Estimates, from a fitted model

Table. ML-estimated static dielectric constant ε_s.
CaCeO3 (Pnma), 22.7
Sr2NiGe2O7, 9.1
NdSr4B3O10, 11.0
NaSmNiWO6, 18.2
Be4Ge2O7(OH)2, 5.9
Cd(BrO3)2, 7.6
LiTcO4, 6.9
CaPdIr2O6, 13.6